Surrogate-model predictions

ML-HSE06 run on monoclinic HfO2 in P21/c, Te at an O site next to an extra, interstitial F atom finished: energy lowering upon pairing, Te_O(+6) + F_i(-1) → Te_O–F_i(+5) = 2.76 eV
ML-estimated HSE06 run on 4H-SiC, one Co atom in an interstitial position and substitutional O on the C site on neighbouring sites finished: binding energy for O_C(0) + Co_i(+1) → O_C–Co_i(+1) = 1.53 eV
surrogate HSE06 run on wurtzite GaN, complex of a Be_i interstitial and a Ga atom at an interstitial site finished: binding energy (positive if they attract) (Be_i(+2) + Ga_i(+1) → Be_i–Ga_i(+3)) = -0.6 eV